Learned estimates of DFT results for real and hypothetical materials (not calculations)

ML-RPBE run on Gd3HgMo (space group Pm-3m), (110) surface finished: adsorption energy of atomic nitrogen at the GGA-RPBE level = -1.97 eV
an ML model of the study of adsorption in HSE06 (starting from r²SCAN+rVV10's structures) run on K₃USn₂S₆(112) slab (space group C2/m) finished: HSE06 adsorption energy of H = 0.01 eV
ML-RPBE run on PdSi(01-12) slab (space group R-3m) finished: adsorption energy of atomic chlorine at the GGA-RPBE level = -1.02 eV
ML-RPBE run on TmHf2TiB8 (space group P-3m1), (0001) surface finished: OH adsorption energy (RPBE) = -2.10 eV
ML-RPBE run on HfNi₂Si₃(114) slab (space group I4/mmm) finished: CO adsorption energy (RPBE) = -1.52 eV
ML-RPBE run on Ir₃Ge(10-10) slab (space group P6₃/mmc) finished: CH₃ adsorption energy (RPBE) = 0.73 eV
ML-RPBE run on NiPt2Zn (space group P4/mmm), (100) surface finished: adsorption energy of atomic hydrogen at the GGA-RPBE level = -0.37 eV
ML-RPBE run on V₂Co₃Zn₂(01-15) slab (space group R-3m) finished: adsorption energy of atomic nitrogen at the GGA-RPBE level = -1.20 eV
ML-RPBE run on Li₉Si₂BiAs₆(100) slab (space group C2) finished: adsorption energy of atomic hydrogen at the GGA-RPBE level = 0.25 eV
ML-r2SCAN run on LaScGe₂O₇(100) slab (space group P2₁/c) finished: O adsorption energy (r2SCAN) = 3.12 eV
an ML model of the study of adsorption in HSE06 (starting from r²SCAN's structures) run on RbTi12S16 (space group P-1), (001) surface finished: HSE06 adsorption energy of H = 0.03 eV
an ML model of the study of adsorption in HSE06+D4 (starting from r²SCAN's structures) run on Cu₅Ga₃(221) slab (space group Cmmm) finished: ΔE_ads(OH) at the HSE06-D4 level = 0.00 eV
an ML model of the study of adsorption in HSE06 (starting from r²SCAN's structures) run on FeIr₇(111) slab (space group Fm-3m) finished: E_ads of OH (HSE06) = 0.22 eV
ML-RPBE run on VMo₂Ge₂(201) slab (space group P4/mbm) finished: adsorption energy of atomic hydrogen at the GGA-RPBE level = -0.66 eV
an ML model of the study of adsorption in HSE06+D4 (starting from r²SCAN's structures) run on WNbGe(112) slab (space group Pnma) finished: ΔE_ads(OH) at the HSE06-D4 level = -1.68 eV
ML-RPBE run on HfZrP2 (space group P-3m1), (10-10) surface finished: adsorption energy of atomic hydrogen at the GGA-RPBE level = -0.60 eV
an ML model of the study of adsorption in HSE06 (starting from r²SCAN's structures) run on Hf₃SiN₂(10-10) slab (space group P6₃/mmc) finished: HSE06 adsorption energy of H = -0.48 eV
ML-RPBE run on TiGe₅Si(103) slab (space group I4/mmm) finished: adsorption energy of atomic hydrogen at the GGA-RPBE level = -0.08 eV
an ML model of the study of adsorption in HSE06 (starting from r²SCAN's structures) run on LaCoPd2 (space group P4/mmm), (001) surface finished: HSE06 adsorption energy of H = -0.63 eV
ML-r2SCAN run on DyMgGa(101) slab (space group Pnma) finished: DFT-r2SCAN CO adsorption energy = -2.02 eV
ML-RPBE run on BaZr2Rh4As4 (space group Pmmm), (100) surface finished: adsorption energy of atomic carbon at the GGA-RPBE level = 2.54 eV
ML-RPBE run on Sr₃Fe₄As₄(010) slab (space group C2/m) finished: OH adsorption energy (RPBE) = -1.48 eV
an ML model of the study of adsorption in HSE06+D4 (starting from r²SCAN's structures) run on LaCoRh₂(100) slab (space group Amm2) finished: ΔE_ads(CO) at the HSE06-D4 level = -2.58 eV
ML-r2SCAN run on PaNbC₂(100) slab (space group Fd-3m) finished: H adsorption energy (r2SCAN) = -0.41 eV